Surrogate-model predictions

[ML-predicted HSE06] beryllium monoxide (space group P63mc, no. 186), S interstitial migration, wurtzite, q = 0: migration barrier = 1.53 eV
[ML-predicted HSE06] monoclinic gallium sesquioxide, P_{O}–S_{O}: Eb for P_{O}′ + S_{O}× → (P_{O}-S_{O})′ (> 0 is attractive) = 0.06 eV
[ML-estimated r2SCAN] gallium(III) antimonide (space group F-43m, no. 216), F interstitial migration, zinc-blende, q = -1: migration barrier = 0.9 eV
[ML-estimated HSE06] α-quartz germanium(IV) oxide (space group P3121, no. 152), Li_{Ge}–V_{O}: Eb for Fermi level at the host's own trapped hole's level (> 0 is attractive) = 0.65 eV